Surrogate-model predictions

Compound & Functional & Remark & Work of separation W$_{sep}$ [J m-2] \\
\hline
CoPt(101)/Nb(110) junction & estimated r2SCAN+rVV10 & - & 4.9 \\
Au(001)/ZrC(001) & estimated r2SCAN+rVV10 & this method has passed no lab check, and failed one on pairs that react & 2.11 \\
TaN(10-10) (P-62m)/Sn(100) junction & estimated r2SCAN+rVV10 & - & 2.47 \\
Fe$_4$N(111)/ErMg(100) junction & estimated r2SCAN+rVV10 & - & 3.34 \\